Estimates from a network trained on simulations for materials that may not exist (not first-principles results)

RaNpMoAs2O10 in P1 | ML-r²SCAN shifted to the HSE06 gap | absorption threshold for vertical transitions at α = 1 μm⁻¹ 2.57 eV
Pd4Au3Ti2 in C2/m | ML-r²SCAN | spin-orbit-corrected formation energy per atom -0.53 eV per atom